Output of a DFT surrogate for known or invented materials (not first-principles results):

ML-r²SCAN+rVV10 run on Fm-3m TiN(100) on Pa-3 PdSb2(100), fit 2 (remark: this method failed a lab check) finished: work of separation = 1.0 J/m²
ML-HSE06 run on SrCr(PO4)2 in P-1, #2 finished: predicted electronic band gap = 1.8 eV
ML-r2SCAN run on HgMgO2 in C2/c finished: bulk modulus B_0 = 96 GPa
ML-r2SCAN run on diamond (110)–TiAl interface finished: specific interfacial energy = 2.7 J/m²
ML-r2SCAN run on Mo3Ge in P42/nbc, #133 finished: heat of formation = -0.1 eV per atom
ML-r²SCAN+rVV10 run on CaAg2SnTeS3 in P1 (remark: without LO-TO splitting) finished: ω_max(Γ) = 341 cm^-1
ML-r2SCAN run on CaSc2O2F4 in R-3, #148, temperature: 300 K finished: phonon thermal conductivity of the isotopically pure crystal = 5 W/m-K
ML-r2SCAN run on Nb4VRh5(001) slab in P4/mmm, #123 finished: surface energy = 2.6 J/m²
ML-r2SCAN run on Zn2Sn2SbAs3 in C2, #5 (remark: without LO-TO splitting) finished: ω_max(Γ) = 230 cm^-1
ML-r2SCAN run on V2Co3B2 in Cmmm, #65 finished: predicted electronic band gap = 0.0 eV
ML-r²SCAN+rVV10 run on Ca16Sn7GeTe4S28 in Cc finished: direction-averaged coefficient of linear thermal expansion (CLTE) at 300 K = 12 10⁻⁶/K
an ML model of a dielectric-dependent hybrid + spin-orbit coupling run on interface of β-Al1.25In0.5Ga0.25O3 with β-(Al0.375Ga0.625)2O3, coherently strained to (010)-oriented β-AlGaO3 (remark: this method failed a lab check) finished: valence band offset E_v(β-Al1.25In0.5Ga0.25O3) − E_v(β-Al0.75Ga1.25O3) = -0.1 eV
an ML model of a dielectric-dependent hybrid + spin-orbit coupling run on interface of SrSnO3 with Ba0.5Ca0.5ZrO3, coherently strained to (001)-oriented BaSnO3 (remark: this method failed a lab check) finished: valence band offset E_v(SrSnO3) − E_v(Ba0.5Ca0.5ZrO3) = -0.1 eV
ML-r²SCAN+U run on YMo16O44 in P1, #1 finished: predicted electronic band gap = 0.9 eV
ML-r²SCAN+rVV10 run on film of Cu2ZnSiTe4 (001) [I-42m] on SrGd2O4 (001) [Pnma] (remark: this method failed a lab check) finished: work of separation = 0.8 J/m²
ML-r²SCAN+U run on Ba2Pd3O8 in C2/m finished: bulk modulus B_0 = 109 GPa
ML-r²SCAN+rVV10 run on TiN(001) on MgCO3(10−14) (calcite structure) (remark: this method failed a lab check) finished: work of separation = 0.5 J/m²
ML-r2SCAN run on Ti3RhC2 in P63/mmc finished: plasma energy ħω_p = 3.8 eV
ML-r²SCAN+rVV10 with HSE06 band edges run on LaNi2 (110) [Fd-3m]/SrCu2O2 (100) [I41/amd] contact (remark: this method failed a lab check) finished: E_c − E_F at the interface = 0.8 eV
an ML model of the study of a defect (r²SCAN, against HSE06's band edges, with one trapped carrier's self-interaction removed) run on ordered Ga0.25Al0.75P in P-43m, #215, Au substitutional on Ga (remark: further charges may be stable) finished: defect formation energy at mid-gap under the most favorable growth conditions = 1.8 eV
ML-r²SCAN with HSE06 band edges run on ZnO (0001)–Pt3Ga interface (remark: this method failed a lab check) finished: E_c − E_F at the interface = 0.5 eV
ML-HSE06 run on PbCu2(SeO3)2F2 in P21 finished: predicted electronic band gap = 3.8 eV
ML-r²SCAN+rVV10 run on a-Hf0.4S0.31Ag0.29 (remark: a learned potential made the glass) finished: gravimetric density = 10.5 g cm⁻³
ML-r²SCAN+rVV10 run on C7H3OBrF2 in P-1, #2 finished: conduction-band effective mass = 5 m0
ML-r2SCAN run on CaClF (calcium chlorofluoride) in P212121, #19, (011) surface finished: surface energy = 0.4 J/m²
ML-r2SCAN run on Li8YPu4Sc3Se16 in P1, #1, temperature: 300 finished: directionally averaged lattice thermal conductivity κ_l at 300 K for a monoisotopic composition (Peierls–Boltzmann equation, r2SCAN) = 1.7 W/m-K
ML-r2SCAN run on YAg2Pd4AuO12 in Im-3, #204 finished: modulus of rigidity = 65 GPa
ML-r2SCAN run on HfNb2Mo(112) slab in Immm, #71 finished: surface energy = 2.3 J/m²
ML-r²SCAN+rVV10 with HSE06 band edges run on MoB2 (10-14) [R-3m]/CaO (100) [Fm-3m] contact, fit 2 (remark: this method failed a lab check) finished: E_c − E_F at the interface = 2.4 eV
ML-HSE06 run on CsRbLi4Ag2Br8 in Pc, #7 finished: ion-clamped dielectric constant = 2.9
ML-r2SCAN run on amorphous Al2O3 covered by Au3Zr (remark: a learned potential made the glass; this method failed a lab check) finished: Φ_m,eff = 4.3 eV
ML-HSE06 run on Li2ZnBr4 (lithium tetrabromozincate) in Pmn21, #31 finished: ion-clamped dielectric constant = 3.0